Approximate values from a learned model for possibly hypothetical materials (not simulated directly):

With ML-r2SCAN+rVV10, we obtain for the In2Te2Se bilayer (remark: this method failed a lab check) a work of separation W_sep of 0.247 J/m^2.
With ML-r2SCAN+rVV10, we obtain for the MnSb2F12 bilayer (remark: this method failed a lab check) a work of separation W_sep of 0.279 J/m^2.
With ML-r2SCAN+rVV10, we obtain for the CrBr3 bilayer (remark: this method failed a lab check) a work of separation W_sep of 0.202 J/m^2.
Calculations on the MgPTe3 bilayer with ML-r2SCAN+rVV10 (remark: this method failed a lab check) yield a work of separation W_sep of 0.247 J/m^2.
Calculations on the Hf5P2Te4 bilayer with ML-r2SCAN+rVV10 (remark: this method failed a lab check) yield a work of separation W_sep of 0.379 J/m^2.
Calculations on the V2S3 bilayer with ML-r2SCAN+rVV10 (remark: this method failed a lab check) yield a work of separation W_sep of 0.356 J/m^2.
Calculations on the FeS bilayer with ML-r2SCAN+rVV10 (remark: this method failed a lab check) yield a work of separation W_sep of 0.329 J/m^2.
Calculations on bilayer La2PBr2 with ML-r2SCAN+rVV10 (remark: this method failed a lab check) yield a work of separation W_sep of 0.203 J/m^2.
With ML-r2SCAN+rVV10, we obtain for bilayer Nb2CuS4 (remark: this method failed a lab check) a work of separation W_sep of 0.404 J/m^2.
With ML-r2SCAN+rVV10, we obtain for the ScOBr bilayer (remark: this method failed a lab check) a work of separation W_sep of 0.213 J/m^2.
Calculations on the Ni2PTe2 bilayer with ML-r2SCAN+rVV10 (remark: this method failed a lab check) yield a work of separation W_sep of 0.361 J/m^2.
With ML-r2SCAN+rVV10, we obtain for the Li2Pt(OH)6 bilayer (remark: this method failed a lab check) a work of separation W_sep of 0.720 J/m^2.
With ML-r2SCAN+rVV10, we obtain for the CaSbSe3 bilayer (remark: this method failed a lab check) a work of separation W_sep of 0.317 J/m^2.
With ML-r2SCAN+rVV10, we obtain for the MgBr2 bilayer (remark: this method failed a lab check) a work of separation W_sep of 0.175 J/m^2.
With ML-r2SCAN+rVV10, we obtain for the CuPSe bilayer (remark: this method failed a lab check) a work of separation W_sep of 0.367 J/m^2.
With ML-r2SCAN+rVV10, we obtain for bilayer Ti2PS2 (remark: this method failed a lab check) a work of separation W_sep of 0.371 J/m^2.